Surrogate-model predictions:

Calculations on ErAu (space group Cmcm) with ML-r²SCAN (remark: 4f levels left out) yield an estimated band gap Eg of 0.00 eV. Calculations on Cu17PuY (space group R-3m) with ML-r²SCAN yield an estimated band gap Eg of 0.00 eV. With ML-r²SCAN, we obtain for Rb2WO2F4 (space group P-1) an estimated band gap Eg of 4.55 eV. Calculations on Hg3Cd3As2PBr3 (space group P-1) with ML-r²SCAN+rVV10 yield an estimated band gap Eg of 1.39 eV.